To the reader: each result here is what a machine-learned model estimates the named functional would give, not a calculation or measurement. Some random noise has been added.

The Eb (positive = bound) for neutral pair from neutral constituents obtained with surrogate HSE06 for the beryllium–bismuth complex (BeSi–BiSi) in diamond cubic Si is about 2.0 eV.
As for interstitial F next to interstitial Ru in diamond cubic Si (Fd-3m), the binding energy of the complex for neutral defects (positive = bound) with surrogate HSE06 comes out at 0.8 eV.
With exchange and correlation described by surrogate HSE06, the E_bind (neutral defects, energy cost of separating the pair) for the Sb_Si-Ba_Si complex in diamond cubic Si (Fd3̄m, #227) is 1.87 eV.
The surrogate HSE06 value of the binding energy (isolated defects minus complex) for neutral defects for nickel on a lattice site complexed with a manganese interstitial in α-Ge is about 1.61 eV.
With exchange and correlation described by surrogate HSE06, the binding energy E_b (positive = bound) for neutral defects for Cl on Ge's site next to Cu on Ge's site in diamond-cubic Ge (Fd-3m) is 1.8 eV.
When the Ga2V complex in diamond-cubic Ge is treated with surrogate HSE06, the vacancy-dopant cluster binding energy (amount by which the neutral cluster lies below all its isolated neutral parts) is 0.9 eV.
For the capture energy (drop in energy on adding one neutral interstitial to the neutral cluster) of a dopant-vacancy complex of composition B3V in Si-I after capturing interstitial Ti, surrogate HSE06 yields 3.7 eV.
If surrogate HSE06 is used for an interstitial Fe atom attached to a vacant site bordered by three In in substitutional positions in diamond cubic Si (remark: all defects neutral), the resulting incremental interstitial binding energy is 1.91 eV.
Within surrogate HSE06, the incremental binding energy (separate cluster and interstitial minus the combined complex, all neutral) for the Li interstitial held at the AlV complex in diamond cubic Si (Fd-3m) comes to 1.4 eV.
Using surrogate HSE06, we find that the binding energy (neutral defects, positive = bound) for the (Fe_i + Zn_i) complex in germanium is 1.64 eV.
For the binding energy of the complex (> 0 is attractive) for neutral pair from neutral constituents of a substitutional Pt impurity paired with an interstitial Ti atom in diamond-cubic germanium (Fd-3m), surrogate HSE06 yields about 2.2 eV.
Based on surrogate HSE06, the E_b (energy released on pairing) for neutral defects for Ta substituting for Si adjacent to a Ge-site vacancy (Ta_Si–V_Ge) in zincblende Si0.5Ge0.5 (ordered alloy) is estimated at 2.92 eV.
Based on surrogate HSE06, the pair binding energy (positive if bound) for neutral pair from neutral constituents for Na on Ge's site next to interstitial W in diamond-cubic Ge (Fd-3m) is estimated at 2.4 eV.
